Output of a DFT surrogate for real and hypothetical materials

According to ML-r²SCAN and r²SCAN+rVV10, Sc3SbTe6 (space group P21/m) has a static relative permittivity of 37.0. At the ML-r2SCAN meta-GGA level, the (10-16) AgBaP surface (space group P63/mmc, no. 194) shows a ΔE_OOH* (r2SCAN) of 2.31 eV. At the ML-PBEsol+U level, Ra4NaSb3O12 (space group Im-3m, no. 229) shows a static relative permittivity of 20.5. According to ML-r2SCAN meta-GGA, Bi in Cu at 750 K has a Gibbs energy of GB segregation of -1.02 eV. At the ML model of the study of adsorption in HSE06+D4 (starting from r²SCAN's structures) level, the (001) Al5Cu5Ba2 surface (space group Amm2, no. 38) shows an E_ads(H) from HSE06+D4 of -0.73 eV. At the ML-r²SCAN+rVV10, quasi-harmonic to first order level, chalcopyrite BeGeAs2 shows a r²SCAN orientation-averaged coefficient of linear thermal expansion at room temperature of 5.9 ×10⁻⁶ K⁻¹. According to ML-r2SCAN meta-GGA, SrGa2C2 (space group P63/mmc) has an electron band mass of 0.239 m_e. According to ML-r²SCAN+rVV10, the (10-13) Pb3Te2Se surface (space group P-3m1, no. 164) has a surface energy of 0.41 J/m^2. At the ML-HSE06 hybrid DFT level, a tellurium vacancy in AlInTe3 (space group Cc, no. 9) (remark: further charges may be stable) shows a (0/-) thermodynamic transition level above the valence band edge of 1.42 eV. According to ML-r2SCAN meta-GGA, amorphous Si37Ge5Se37Sr21 (remark: a learned potential made the glass) has a static k value of 12.1. At the ML model of a dielectric-dependent hybrid + SOC level, the β-AlIn0.25Ga0.75O3/β-Al1.25In0.5Ga0.25O3 heterojunction grown on β-Al0.5In0.25Ga1.25O3(010) (remark: this method failed a lab check) shows a valence band offset E_v(β-AlIn0.25Ga0.75O3) − E_v(β-Al1.25In0.5Ga0.25O3) of 0.07 eV. At the ML-r2SCAN meta-GGA level, Rb5N2Cl3O10 (space group R-3m, no. 166) (remark: without LO-TO splitting) shows a highest phonon wavenumber at q = 0 (without LO–TO splitting) of 1287 cm-1. According to ML-HSE06 + SOC, the In0.3125Ga0.6875As0.75Sb0.25/InP heterojunction grown on InP(001) (remark: this method failed a lab check) has a valence band offset E_v(In0.3125Ga0.6875As0.75Sb0.25) − E_v(InP) of 0.71 eV. According to ML-r2SCAN meta-GGA, CdTi5Nb6O26 (space group P2/m) has a K_0 of 167 GPa. At the ML-r2SCAN meta-GGA level, dilute-limit Zr incorporation in Cr (space group Im-3m, no. 229) shows a dissolution energy from the elemental solute of 1.79 eV. At the ML-r²SCAN+rVV10 with HSE06 band edges level, TaB(001)/rhombohedral MoS2(0001) (remark: this method failed a lab check) shows a Schottky barrier height for electrons of 0.44 eV. At the ML-r2SCAN meta-GGA level, the (201) LiY4S3 surface (space group Cmmm, no. 65) shows a work function Φ of 2.66 eV. According to ML-GGA-PBEsol, ScGdSe3 (space group Pnma, no. 62) (remark: without LO-TO splitting) has a highest phonon wavenumber at q = 0 (without LO–TO splitting) of 271 cm-1. At the ML-r2SCAN meta-GGA level, a neutral carbon vacancy in ordered Hf0.5Ti0.5C (space group R-3m, no. 166) (C-rich) shows an E_form of 0.92 eV. At the ML-r²SCAN+rVV10 level, GaInP2S8 (space group P222, no. 16) shows an effective mass (holes) of 2.20 m_e. At the ML-r2SCAN meta-GGA level, the (01-12) Pd6ScGe4 surface (space group R-3m, no. 166) shows a surface energy of 1.01 J/m^2. At the ML-r²SCAN+rVV10 level, P42/mnm MoO2(100) on Fdd2 PbF4(100) (remark: this method failed a lab check) shows a separation work of 2.26 J/m^2. At the ML-r²SCAN+rVV10 level, a BeO(10-10)/TaSi2(0001) junction (remark: this method failed a lab check) shows a separation work of 1.29 J/m^2. According to ML-r2SCAN meta-GGA, a neutral strontium vacancy in Zr7Sr2O16 (space group R-3, no. 148) (Sr-rich) has an E_form of 9.61 eV. At the ML-r2SCAN meta-GGA level, Sc/InAlP2(110) shows an interfacial energy of -2.90 J/m^2. According to ML-r2SCAN meta-GGA, the amorphous Al2O3–largely disordered Al3Ni interface (remark: a learned potential made the glass; this method failed a lab check) has a metal gate effective work function of 3.59 eV. According to ML-r2SCAN meta-GGA, SrNiSn3 (space group I4mm) has a plasma energy ħω_p of 4.25 eV. According to ML-r²SCAN+D3, non-crystalline Ga–Ge–S (15 at.% Ga, 53 at.% Ge and 32 at.% S) (remark: a learned potential made the glass) has a predicted E_g excluding tail states of 1.46 eV. At the ML-r2SCAN meta-GGA level, a neutral Br vacancy in Mg2SbBr (space group I-42d) (Br-rich) shows an E_form of 3.62 eV. At the ML-r²SCAN with HSE06 band edges level, ScIn3/GaSb(100) (remark: this method failed a lab check) shows a Schottky barrier height for electrons of 0.10 eV. At the ML-r²SCAN+rVV10 level, non-crystalline InZnWOx (In:Zn:W = 77:16:7) (remark: a learned potential made the glass) shows an E-modulus of 101 GPa. At the ML-r2SCAN meta-GGA level, a neutral cobalt vacancy in CoMo2 (space group I4/mcm, no. 140) (Co-rich) shows an E_form of 2.24 eV.